Within ML-r2SCAN+rVV10, Ba5SeS4 (Immm) is found to have a hole effective mass of 0.91 m₀.
Within ML-r2SCAN+rVV10 with HSE06 band edges, the orthorhombic La₃TaO₇(001)/cubic CaO(100) heterojunction is found to have an Ev(film) - Ev(substrate) of 0.00 eV.
C₂P₄O₄Cl₄F₄ (No. 13) was studied in ML-r2SCAN+rVV10, where its E_form equals -1.63 eV per atom.
Within ML-r²SCAN, the (010) face of AgZn₂AlO₄ (No. 31) is found to have an ionization energy of 5.78 eV.
HfLaV (No. 74) was studied in ML-r²SCAN, where its G-modulus equals 26.6 GPa.
Within ML-r2SCAN with HSE06's shift, amorphous Si₂₉Y₅.₃Na₃.₄O₅₁.₇N₁₀.₆ (remark: a learned potential made the glass; this method failed a lab check) is found to have a predicted band gap energy by the Tauc method of 5.55 eV.
Within ML-r²SCAN, AgMg₂Nb₂O₈ (No. 2) is found to have an E_form of -2.50 eV per atom.
Within ML-r2SCAN with HSE06's shift, amorphous lanthanum silicon aluminum oxide (La₀.₄₅Si₀.₃₈Al₀.₁₇O₁.₆₉) (remark: a learned potential made the glass; this method failed a lab check) is found to have a predicted band gap energy by the Tauc method of 6.22 eV.
The (011) face of BaCu₂Sn₂O₇ (No. 62) (from the bulk band edges) was studied in ML-HSE, where its ionization energy equals 6.28 eV.
ScRh8 (I4/mmm) was studied in ML-r²SCAN, where its G-modulus equals 126 GPa.
Within ML-r²SCAN, La₂ScMg₆ (No. 191) is found to have an E_form of -0.04 eV per atom.
The (010) surface of AgPb2PS4 (Pmn21) was studied in ML-r²SCAN, where its ionization energy equals 5.47 eV.